Calculated results with some random noise added

According to approximate HSE06, a copper atom at an interstitial site beside sulfur at an oxygen site in monoclinic HfO2 (remark: a level of S_O–Cu_i may be missing) has a binding energy in the neutral charge state of 1.23 eV.